AuCu–4H-SiC(000-1) interface | ML-r2SCAN with HSE06 band edges (remark: this method failed a lab check) | Schottky barrier to the conduction band 1.3 eV
AcY6Sc2Nb3O21 [P-1, triclinic] | ML-r2SCAN | estimated bandgap 3.8 eV
cadmium beryllium selenide (Cd3BeSe4) [P-43m, cubic], Cl atom occupying a Se lattice site (ClSe) | ML-r2SCAN+rVV10 with HSE06 band edges (remark: further charges may be stable) | trap level Et − Ev (+/0) 2.1 eV
glassy Y0.77Si0.19Zr0.04O1.615 | ML-r2SCAN+rVV10 (remark: a learned potential made the glass) | mass per unit volume 4.8 g cm⁻³
CsCl-type VTc(110)/monoclinic strontium metaniobate (101) | ML-r2SCAN+rVV10 with HSE06 band edges (remark: this method failed a lab check) | Schottky barrier to the conduction band 0.4 eV
face-centered cubic platinum(100)/orthorhombic copper antimony disulfide (001) | ML-r2SCAN+rVV10 with HSE06 band edges (remark: this method failed a lab check) | Schottky barrier to the conduction band 0.7 eV
niobium molybdenum bismuth antimonide (Nb5MoBiSb) [Pmm2, orthorhombic] | ML-r2SCAN | formation enthalpy -0.2 eV atom⁻¹
PdZr–a-SiO2 interface | ML-r2SCAN (remark: a learned potential made the glass; this method failed a lab check) | effective work function of the metal on the dielectric 3.9 eV
Ba3HfZr2O9 [P-3m1], (01-12) surface, from the bulk band edges | ML-r2SCAN | valence band maximum below the vacuum level 5.5 eV
lithium metasilicate (100) (lithium metasilicate structure) covered by niobium(110) | ML-r2SCAN+rVV10 (remark: this method failed a lab check) | work of separation 0.7 J m⁻²
Pbam Y4C5(100) on P213 PdGa(100) | ML-r2SCAN+rVV10 (remark: this method failed a lab check) | work of separation 2.0 J m⁻²
indium gallium aluminum oxide (In6GaAlO12) [R-3, rhombohedral] | ML-r2SCAN | formation enthalpy -2.0 eV atom⁻¹